Estimated by a model fitted to DFT

We ran ML-predicted hybrid DFT (HSE06) on I on Te's site next to interstitial C in zinc-blende CdTe (F-43m) (remark: shallow levels aren't counted) and found that its (+3/+1) CTL below the CBM is 1.46 eV.
When Na_Hf-Si_Hf in ferroelectric orthorhombic HfO2 is calculated with ML-predicted hybrid DFT (HSE06) (remark: shallow levels aren't counted), the (-1/-3) CTL below the CBM is 4.22 eV.
We ran ML-estimated hybrid DFT (HSE06) on Ba_Si-C_Si in quartz (SiO2) (P3_221, no. 154) (remark: shallow levels aren't counted) and found that its (+1/0) CTL below the CBM is 6.39 eV.
When N_O-Te_N in sinoite (Si2N2O) is calculated with ML-hybrid DFT (HSE06) (remark: shallow levels aren't counted), the (+2/+1) CTL below the CBM is 5.7 eV.
We ran estimated hybrid DFT (HSE06) on F on O's site next to Nb on Zn's site in InGaZnO4 (P2/m) (an ordered alloy) (remark: shallow levels aren't counted) and found that its (+3/+2) CTL below the CBM is 0.72 eV.
We ran ML-hybrid DFT (HSE06) on Bi_Si-Se_Si in 4H-SiC (remark: shallow levels aren't counted) and found that its (+3/+1) CTL below the CBM is 1.74 eV.
When Nb_Zr-Nb_Zr in monoclinic ZrO2 (P2_1/c, no. 14) is calculated with estimated hybrid DFT (HSE06) (remark: shallow levels aren't counted), the (-1/-2) CTL below the CBM is 0.53 eV.
When Cd on Hf's site next to W on Hf's site in HfZrO4 (Pc) (an ordered alloy) is calculated with ML-predicted hybrid DFT (HSE06) (remark: shallow levels aren't counted), the (0/-1) CTL below the CBM is 2.11 eV.
When Mo_Ga-Nb_Ga in monoclinic Ga2O3 is calculated with ML-estimated hybrid DFT (HSE06) (remark: shallow levels aren't counted), the (+4/+3) CTL below the CBM is 2.8 eV.
When C_Zn-Ca_Zn in cubic ZnS is calculated with estimated hybrid DFT (HSE06) (remark: shallow levels aren't counted), the (+2/0) CTL below the CBM is 1.77 eV.